Output of a DFT surrogate for materials that may not exist (not first-principles results)

- ScS$_{3}$As (001) surface in P4/nmm, No. 129: an ML model of the study of adsorption in HSE06 (starting from r2SCAN's structures) adsorption energy of S by HSE06 0.92 eV
- Pd3Tl2Se2 in R-3m, (0001) surface: ML-r2SCAN adsorption energy of S by r2SCAN 0.03 eV
- strontium mercury nitride (Sr$_{2}$HgN) in Cmcm, No. 63, (010) slab: ML-r2SCAN adsorption energy of C by r2SCAN 3.26 eV
- molybdenum iron boride (Mo$_{2}$FeB$_{2}$) in Pnnm, No. 58, (221) slab: ML-r2SCAN adsorption energy of F by r2SCAN -1.29 eV
- scandium nitride (Sc$_{3}$N) in Cmmm, No. 65, (001) slab: an ML model of the study of adsorption in HSE06+D4 (starting from r2SCAN's structures) adsorption energy of H by HSE06+D4 -1.53 eV
- Ni$_{4}$Ge$_{3}$S$_{5}$ (010) surface in Pca2$_{1}$, No. 29: an ML model of the study of adsorption in HSE06 (starting from r2SCAN+rVV10's structures) adsorption energy of S by HSE06 0.47 eV
- Sb$_{3}$AsS$_{3}$ (001) surface in P2$_{1}$/m, No. 11: ML-RPBE adsorption energy of H by RPBE 0.82 eV
- lanthanum yttrium cobalt phosphide (LaYCo$_{4}$P$_{4}$) in C2/m, No. 12, (001) slab: an ML model of the study of adsorption in HSE06+D4 (starting from r2SCAN's structures) adsorption energy of Cl by HSE06+D4 -2.73 eV